Machine-learning estimates for real and hypothetical materials (not calculations):

With ML-HSE06 on a learned potential's paths, we obtain for vacancy-mediated Ag self-diffusion in HfAg2TeO6 (space group R3) (ion charge: 2, path: the easiest) a migration barrier E_m of 0.37 eV.

Calculations on Hf3ZrGe2C2 (space group I-4m2) with ML-r2SCAN yield an elastic shear modulus of 95 GPa.

Calculations on the Bi(01-12)–ML α-In2Se3 (octahedral In down) interface with ML-r²SCAN+rVV10 yield an energy per unit area to separate the interface into unrelaxed slabs of 0.38 J/m².

With ML-r2SCAN, we obtain for the niobium–platinum anti-site defect pair in CuPt2Nb (space group I4/mmm) (charge: 0) an E_f (close antisite pair) of 2.07 eV.

With ML-r²SCAN+rVV10 with HSE06 band edges, we obtain for Re(0001) on ThO2(111) (fluorite structure) an n-type Schottky barrier of 2.26 eV.

Calculations on melt-quenched amorphous Ca–Ge–Te–Se (27 at.% Ca, 19 at.% Ge, 22 at.% Te and 32 at.% Se) with ML-r2SCAN (remark: a learned potential made the glass) yield a static dielectric constant of 15.8.

With ML-r²SCAN+rVV10, we obtain for melt-quenched amorphous NbTeSe (atomic ratio Nb:Te:Se = 10:80:10) (remark: a learned potential made the glass) a mass per unit volume of 5.55 g cm⁻³.

With ML-DD-RSH-CAM, we obtain for Sb_Sn in SnHfRu2 (space group Fm-3m) (remark: further charges may be stable) a trap level E_t − E_v (0/-1) of 0.61 eV.

Calculations on Fe(110) on a FeB-structured HfSi(210) substrate with ML-r²SCAN+rVV10 (remark: this method failed a lab check) yield a reversible work per unit area to separate the interface into two free surfaces of 3.73 J/m².

Calculations on Nb in Al at 700 K with ML-r2SCAN yield a free energy of solute segregation to grain boundaries of -0.37 eV.

Calculations on melt-quenched amorphous Ge–Si–Sb–Se (9 at.% Ge, 16 at.% Si, 42 at.% Sb and 33 at.% Se) with ML-r²SCAN+D3 (remark: a learned potential made the glass) yield an estimated energy gap excluding band tails of 1.22 eV.

Calculations on the a-CaHfO3/ML MoSe2 interface with ML-r²SCAN with hybrid band edges (remark: a learned potential made the glass; this method failed a lab check) yield a band offset CBM(CaHfO3) − CBM(MoSe2) of 2.98 eV.

Calculations on the (001) surface of Li8In (space group I4/mmm) with ML-r2SCAN yield a work function φ of 2.97 eV.

Calculations on Pt9V2La (space group P4/mmm) with ML-r2SCAN yield a bare plasma frequency ω_pl of 3.08 eV.

With ML-r2SCAN, we obtain for the (111) face of CuPd4Ru3 (space group P4/mmm) a surface formation energy of 1.92 J/m².

With ML-r2SCAN, we obtain for Ga10CuLa2 (space group I4/mmm) a B_0 of 78 GPa.